Machine-learning estimates, not calculations

{"formula": "m-zirconium oxide", "case": "nitrogen-beryllium pair (N_O–Be_i)", "xc": "surrogate HSE06 hybrid DFT", "binding energy (positive if they attract) (N_O(+4) + Be_i(+2) → N_O–Be_i(+6)) [eV]": -0.99}
{"formula": "orthorhombic HfO2 (hafnium dioxide)", "sg": "Pca2_1, no. 29", "case": "boron-fluorine pair (B_Hf–F_i)", "xc": "ML-estimated HSE06 hybrid DFT", "binding energy (positive if they attract) (between neutral defects) [eV]": 1.61}